Estimated by a model fitted to DFT

Q: What does estimated r2SCAN+rVV10 give for La10Si8O3(10-10) on YbIn(111)?
A: The W_sep is 1.99 J m-2.

Q: What does estimated r2SCAN+rVV10 give for TiAl(101) on a fluorite-type ThO2(110) substrate (remark: this method failed a lab check: a work of adhesion's change between two substrates)?
A: The W_sep is 1.35 J m-2.

Task: estimate the estimated r2SCAN+rVV10 result for Tl(0001) on a rhombohedral trifluoride-type AlF3(01−12) substrate (remark: this method failed a lab check: a work of adhesion's change between two substrates).
Answer: W_sep 0.31 J m-2

Q: What does estimated r2SCAN+rVV10 give for V3Si(110) on 1T'-MoTe2(001)?
A: The W_sep is 2.2 J m-2.

Q: What does estimated r2SCAN+rVV10 give for Cu(110) on Y2C3(110)?
A: The W_sep is 2.5 J m-2.

Q: What does estimated r2SCAN+rVV10 give for Cu(100) on Bi12SiO20(100) (remark: this method failed a lab check: work of separation)?
A: The W_sep is 1.21 J m-2.

Task: estimate the estimated r2SCAN+rVV10 result for Ta2Se(001) on ScSb(100).
Answer: W_sep 0.41 J m-2

Q: What does estimated r2SCAN+rVV10 give for hexagonal NbN(10-10) on ZrW2(100)?
A: The W_sep is 3.68 J m-2.

Q: What does estimated r2SCAN+rVV10 give for Sb2S3(101) on BiOCl(001)?
A: The W_sep is 0.18 J m-2.

Q: What does estimated r2SCAN+rVV10 give for Cmcm La3TaO7(110) on Immm LiC(101)?
A: The W_sep is 0.75 J m-2.

Q: What does estimated r2SCAN+rVV10 give for bcc W(111) on Mg4Ta2O9(0001) (remark: this method failed a lab check: work of separation)?
A: The W_sep is 1.22 J m-2.

Q: What does estimated r2SCAN+rVV10 give for Pa-3 PdAs2(100) on Pna21 BiInO3(100) (remark: this method failed a lab check: work of separation)?
A: The W_sep is 0.95 J m-2.

Task: estimate the estimated r2SCAN+rVV10 result for ScSe(100) on HgF2(110) (remark: this method failed a lab check: work of separation).
Answer: W_sep 4.31 J m-2

Task: estimate the estimated r2SCAN+rVV10 result for NiAs(10-11) on PtAl(111).
Answer: W_sep 2.78 J m-2

Task: estimate the estimated r2SCAN+rVV10 result for TiSi2(001) [Fddd] on NbRh3(111).
Answer: W_sep 5.03 J m-2

Q: What does estimated r2SCAN+rVV10 give for HfN(100) on PdSi(111)?
A: The W_sep is 2.32 J m-2.

Q: What does estimated r2SCAN+rVV10 give for NiGe(101) on Ni2Ge(100)?
A: The W_sep is 3 J m-2.

Task: estimate the estimated r2SCAN+rVV10 result for Ti2InN(0001) on Zr3Ge(100).
Answer: W_sep 3.61 J m-2

Task: estimate the estimated r2SCAN+rVV10 result for Li3Sb(110) on Pr2O2Se(01-11).
Answer: W_sep 0.74 J m-2

Q: What does estimated r2SCAN+rVV10 give for MoN(10-11) on Sr3As4(010) (remark: this method failed a lab check: work of separation)?
A: The W_sep is 1.75 J m-2.

Q: What does estimated r2SCAN+rVV10 give for Zn2V2O7(021) on Sr3BiN(100)?
A: The W_sep is 1.21 J m-2.

Q: What does estimated r2SCAN+rVV10 give for tetragonal BaTiO3(110) on GdScO3(100)?
A: The W_sep is 2.83 J m-2.

Task: estimate the estimated r2SCAN+rVV10 result for InGaO3(10-12) on SiO2(101) [I-42d].
Answer: W_sep 2.45 J m-2

Task: estimate the estimated r2SCAN+rVV10 result for P63/mmc Ta4AlC3(0001) on P63/mcm Hf5Si3(10-10).
Answer: W_sep 4.62 J m-2

Q: What does estimated r2SCAN+rVV10 give for As2S3(010) on tetragonal BaTiO3(100)?
A: The W_sep is 0.48 J m-2.

Task: estimate the estimated r2SCAN+rVV10 result for AgInS2(110) on CsICl2(01-12).
Answer: W_sep 0.36 J m-2

Q: What does estimated r2SCAN+rVV10 give for TaIr3(111) on NbRh3(100)?
A: The W_sep is 5.47 J m-2.

Q: What does estimated r2SCAN+rVV10 give for CoB(210) on Hf2Te(001)?
A: The W_sep is 2.02 J m-2.

Q: What does estimated r2SCAN+rVV10 give for Mg(0001) on LiYF4(101) (scheelite structure) (remark: this method failed a lab check: a work of adhesion's change between two substrates)?
A: The W_sep is 0.37 J m-2.

Task: estimate the estimated r2SCAN+rVV10 result for Ir2Si(001) on ZrSiS(001).
Answer: W_sep 1.26 J m-2

Q: What does estimated r2SCAN+rVV10 give for NiAl(110) on a scheelite-type LiYF4(112) substrate (remark: this method failed a lab check: a work of adhesion's change between two substrates)?
A: The W_sep is 0.48 J m-2.

Q: What does estimated r2SCAN+rVV10 give for Lu(0001) on InP(100) (remark: this method failed a lab check: work of separation)?
A: The W_sep is 3.07 J m-2.